amorphous SiO<sub>2</sub>/HfO<sub>2</sub> stack with an oxide layer whose cations are 50% actinium and 50% yttrium by ML-r2SCAN (remark: a learned potential made the glass; this method failed a lab check; the HfO2 is largely crystalline) → shift in threshold voltage -0.518 V
amorphous SiO<sub>2</sub>/HfO<sub>2</sub> stack with an oxide layer whose cations are 75% strontium and 25% yttrium by ML-r2SCAN (remark: a learned potential made the glass; this method failed a lab check; the HfO2 is largely crystalline) → shift in threshold voltage -1.012 V
amorphous SiO2/HfO2 with an oxide layer of 50% Sn and 50% Te by ML-r2SCAN (remark: a learned potential made the glass; this method failed a lab check; the HfO2 is largely crystalline) → shift in threshold voltage -0.415 V
amorphous SiO<sub>2</sub>/HfO<sub>2</sub> stack with an oxide layer whose cations are 75% phosphorus and 25% thorium by ML-r2SCAN (remark: a learned potential made the glass; this method failed a lab check; the HfO2 is largely crystalline) → shift in threshold voltage -0.512 V
amorphous SiO<sub>2</sub>/HfO<sub>2</sub> stack with an oxide layer whose cations are 75% aluminum and 25% cesium by ML-r2SCAN (remark: a learned potential made the glass; this method failed a lab check; the HfO2 is largely crystalline) → shift in threshold voltage -0.529 V
amorphous SiO<sub>2</sub>/HfO<sub>2</sub> stack with an oxide layer whose cations are 75% lanthanum and 25% barium by ML-r2SCAN (remark: a learned potential made the glass; this method failed a lab check; the HfO2 is largely crystalline) → shift in threshold voltage -0.889 V
amorphous SiO<sub>2</sub>/HfO<sub>2</sub> stack with an oxide layer whose cations are 75% niobium and 25% neodymium by ML-r2SCAN (remark: a learned potential made the glass; this method failed a lab check; the HfO2 is largely crystalline) → shift in threshold voltage -0.239 V
amorphous SiO<sub>2</sub>/HfO<sub>2</sub> interface modified by a layer of bismuth oxide by ML-r2SCAN (remark: a learned potential made the glass; this method failed a lab check; the HfO2 is largely crystalline) → shift in threshold voltage -0.719 V
amorphous SiO<sub>2</sub>/HfO<sub>2</sub> stack with an oxide layer whose cations are 75% scandium and 25% neodymium by ML-r2SCAN (remark: a learned potential made the glass; this method failed a lab check; the HfO2 is largely crystalline) → shift in threshold voltage -0.256 V
amorphous SiO<sub>2</sub>/HfO<sub>2</sub> stack with an oxide layer whose cations are 50% barium and 50% sodium by ML-r2SCAN (remark: a learned potential made the glass; this method failed a lab check; the HfO2 is largely crystalline) → shift in threshold voltage -1.499 V
amorphous SiO<sub>2</sub>/HfO<sub>2</sub> stack with an oxide layer whose cations are 50% barium and 50% radium by ML-r2SCAN (remark: a learned potential made the glass; this method failed a lab check; the HfO2 is largely crystalline) → shift in threshold voltage -1.271 V
amorphous SiO<sub>2</sub>/HfO<sub>2</sub> gate stack with 10.9×10¹⁴ cations/cm² in its NbO_x dipole layer by ML-r2SCAN (remark: a learned potential made the glass; this method failed a lab check; the HfO2 is largely crystalline) → shift in threshold voltage -0.238 V
amorphous SiO<sub>2</sub>/HfO<sub>2</sub> stack with an oxide layer whose cations are 75% strontium and 25% neodymium by ML-r2SCAN (remark: a learned potential made the glass; this method failed a lab check; the HfO2 is largely crystalline) → shift in threshold voltage -1.045 V
amorphous SiO<sub>2</sub>/HfO<sub>2</sub> stack with an oxide layer whose cations are 75% dysprosium and 25% cesium by ML-r2SCAN (remark: a learned potential made the glass; this method failed a lab check; the HfO2 is largely crystalline) → shift in threshold voltage -0.739 V
amorphous SiO2/HfO2 with an oxide layer of 75% La and 25% Sc by ML-r2SCAN (remark: a learned potential made the glass; this method failed a lab check; the HfO2 is largely crystalline) → shift in threshold voltage -0.540 V
amorphous SiO<sub>2</sub>/HfO<sub>2</sub> stack with an oxide layer whose cations are 75% gadolinium and 25% neodymium by ML-r2SCAN (remark: a learned potential made the glass; this method failed a lab check; the HfO2 is largely crystalline) → shift in threshold voltage -0.485 V